Estimated by a model fitted to DFT

According to ML-estimated r²SCAN+rVV10, a film of cubic Ti₃AlN (110) on cubic Li (100) has a work of separation W_sep of 2.11 J/m^2.
At the ML-estimated r²SCAN+rVV10 level, a film of tetragonal MnAl (201) on cubic Cu (111) shows a work of separation W_sep of 2.81 J/m^2.
At the ML-estimated r²SCAN+rVV10 level, a film of trigonal Ni₂In₃ (10-10) on cubic PbS (111) (remark: this method failed a lab check: work of separation) shows a work of separation W_sep of 1 J/m^2.
According to ML-estimated r²SCAN+rVV10, I4/mmm Sr4P2O(110) on R3m InSe(0001) has a work of separation W_sep of 0.41 J/m^2.
At the ML-estimated r²SCAN+rVV10 level, a film of cubic LaBi (100) on cubic TiRe (100) shows a work of separation W_sep of 2.32 J/m^2.
According to ML-estimated r²SCAN+rVV10, a film of cubic Pt (110) on cubic BaO (100) (remark: this method failed a lab check: work of separation) has a work of separation W_sep of 1.92 J/m^2.
According to ML-estimated r²SCAN+rVV10, a film of hexagonal SrPd₅ (0001) on orthorhombic IrSi (010) has a work of separation W_sep of 3.72 J/m^2.
According to ML-estimated r²SCAN+rVV10, TiO2-terminated BaTiO₃ (001) covered by Pt (001) (remark: this method failed a lab check: a work of adhesion's change between two substrates) has a work of separation W_sep of 1.49 J/m^2.
At the ML-estimated r²SCAN+rVV10 level, a film of orthorhombic SrNbO₃ (010) on cubic SrHg (110) shows a work of separation W_sep of 1.15 J/m^2.
According to ML-estimated r²SCAN+rVV10, B-terminated MoB₂ (0001) covered by Ti (0001) (remark: this method has passed no lab check, and failed one on pairs that react) has a work of separation W_sep of 7.57 J/m^2.
According to ML-estimated r²SCAN+rVV10, a film of tetragonal ZrGeO₄ (112) on cubic Li₂Te (110) has a work of separation W_sep of 0.97 J/m^2.
At the ML-estimated r²SCAN+rVV10 level, a film of tetragonal PbClF (001) on rhombohedral LaCuO₂ (01-12) shows a work of separation W_sep of 0.47 J/m^2.
At the ML-estimated r²SCAN+rVV10 level, Pb(111) on LaScO3(010) (orthorhombic perovskite structure) (remark: this method failed a lab check: a work of adhesion's change between two substrates) shows a work of separation W_sep of 1 J/m^2.
At the ML-estimated r²SCAN+rVV10 level, a film of cubic PtP₂ (100) on cubic Ba₂MgWO₆ (100) shows a work of separation W_sep of 1.59 J/m^2.
At the ML-estimated r²SCAN+rVV10 level, a film of monoclinic Ni₅Ge₃ (110) on hexagonal WC (10-11) shows a work of separation W_sep of 3.79 J/m^2.
At the ML-estimated r²SCAN+rVV10 level, Na(110) on ZrC(001) (rock salt structure) (remark: this method has passed no lab check, and failed one on pairs that react) shows a work of separation W_sep of 0.9 J/m^2.